| crystal | space group | case | theory | remark | transition level above valence band (0/-1) [eV] |
|---|---|---|---|---|---|
| Be₄ThN₄ | #87 | point defect N(Be) | ML-DD-RSH-CAM | further charges may be stable | 1.85 |
| CdSnAsP | I212121 | C on As's site | ML-hybrid DFT (HSE06) | further charges may be stable | 0.02 |
| CuHgSeBr | #51 | point defect Ba(Hg) | ML-DD-RSH-CAM | further charges may be stable | 2.39 |
| K5(PO4)F2 | Amm2 | Li on P's site | ML-r²SCAN with HSE06 band edges | further charges may be stable | 2.49 |
| KDyS₂ | #166 | point defect Hf(Dy) | ML-DD-RSH-CAM | further charges may be stable; 4f levels left out | 3.98 |
| Rb₂K₄Zn₂O₅ | #136 | point defect Yb(K) | ML-r²SCAN with HSE06 band edges | further charges may be stable | 3.44 |
| InAl₃N₄ | #8 | substitutional vanadium on the indium site | ML-r²SCAN with HSE06 band edges | further charges may be stable | 3.60 |
| orthorhombic AgAlO₂ | - | point defect Hf(Al) | ML-r²SCAN with HSE06 band edges | further charges may be stable | 2.70 |
| Zn₃InGaO₆ | #160 | point defect Ni(Zn) | ML-hybrid DFT (HSE06) | further charges may be stable | 3.20 |
| Ag₂Ga₂SeS₃ | #5 | point defect V(S) | ML-hybrid DFT (HSE06) | further charges may be stable | 1.73 |
| K₃CuH₅ | #127 | point defect V(H) | ML-r²SCAN with HSE06 band edges | further charges may be stable | 3.05 |
| Ba2Nb2O7 | Cmc21 | W on Nb's site | ML-hybrid DFT (HSE06) | further charges may be stable | 4.05 |
| Ag2CaGeO4 | I-4 | Ag vacancy | ML-DD-RSH-CAM | further charges may be stable | 1.42 |
| InTiTaO₆ | #149 | point defect Ti(In) | ML-r²SCAN with HSE06 band edges | further charges may be stable | 4.19 |
| CaMg₂N₂ | #140 | point defect Nᵢ | ML-DD-RSH-CAM | further charges may be stable | 2.23 |
| YSeF | #11 | point defect Os(F) | ML-r²SCAN with HSE06 band edges | further charges may be stable | 1.48 |
| PtO₂ | #58 | point defect N(O) | ML-r²SCAN with HSE06 band edges | further charges may be stable | 1.92 |
| AgScS₂ | #166 | point defect S(Ag) | ML-r²SCAN+rVV10 with HSE06 band edges | further charges may be stable | 0.56 |
| Tl2HfSe3 | P21/m | Nb on Hf's site | ML-hybrid DFT (HSE06) | further charges may be stable | 0.66 |
| TbBi₂O₄Br | #123 | point defect Mg(Tb) | ML-DD-RSH-CAM | further charges may be stable; 4f levels left out | 0.66 |
| CdN₂ | #96 | point defect C(N) | ML-r²SCAN with HSE06 band edges | further charges may be stable | 1.05 |
| Tb₂Zr₂O₇ | #2 | point defect V(O) | ML-r²SCAN with HSE06 band edges | further charges may be stable; 4f levels left out | 4.97 |
| Ag₂CdZn₃Ga₂S₈ | #1 | point defect Li(Zn) | ML-r²SCAN with HSE06 band edges | further charges may be stable | 0.28 |
| Ag₂SiTe₂S | #36 | point defect V(Ag) | ML-DD-RSH-CAM | further charges may be stable | 0.04 |
| CaMoO₄ | #88 | point defect Hᵢ | ML-r²SCAN with HSE06 band edges | further charges may be stable | 4.66 |
| Sc₂Se₃ | #12 | point defect La(Sc) | ML-hybrid DFT (HSE06) | further charges may be stable | 1.86 |
| Ca₃Y₄Bi₂O₁₂ | #217 | point defect Li(Ca) | ML-hybrid DFT (HSE06) | further charges may be stable | 0.54 |
| AuPO₄ | #15 | point defect N(O) | ML-hybrid DFT (HSE06) | further charges may be stable | 2.68 |
| Na₂CaThF₈ | #119 | point defect Na(F) | ML-hybrid DFT (HSE06) | further charges may be stable | 8.14 |
| W7MoSe16 | P-6m2 | W vacancy | ML-r²SCAN+rVV10 with HSE06 band edges | further charges may be stable | 0.53 |
| SrZnAsF | #129 | point defect Co(Zn) | ML-r²SCAN with HSE06 band edges | further charges may be stable | 0.81 |
| Sr₃MgPtO₆ | #167 | point defect F(O) | ML-r²SCAN with HSE06 band edges | further charges may be stable | 2.62 |